Estimates, from a fitted model

# ML-estimated energy gap [eV]; ML-estimated Debye temperature [K]; ML-estimated highest phonon frequency [meV]; ML-estimated coefficient of linear thermal expansion [10⁻⁶/K]
Lu3SiLa11Se23 1.7 233 35.8 13.6
Ba2PtN2 0.65 219 95.1 15.7
MgAl2Se4 (magnesium aluminum selenide) 3.5 265 53.5 10.4
Sn3.6Si0.4P4Nd 0.58 276 47.2 12.3
Hf0.03Pd0.97S2 (hafnium palladium sulfide) 0.8 247 57.3 3.4
CaNd2Ga4O10 (calcium neodymium gallium oxide) 4.7 450 93.7 9.0
Na3Ba0.7Ca0.3MnC3 1.4 291 134 20.6
Rb0.94Cs0.06TbSe2 (rubidium cesium terbium selenide) 3.0 217 22.5 16.3
DyCoGe2O7 3.1 442 109 7.9
TlKPSe3 2.1 142 55.2 27.0
CrSbS4 1.0 268 52.0 11.2
LaNdO3 5.1 381 69.1 10.7
K6BiSb (potassium bismuth antimonide) 0.63 161 17.2 35.8
Al6Cd3Fe2P6O30 3.4 489 152 3.9
Tb3Ta0.25Nb0.75O7 (terbium tantalum niobium oxide) 3.7 430 105 9.0
CdSnHgSe4 (cadmium tin mercury selenide) 1.3 165 28.6 8.8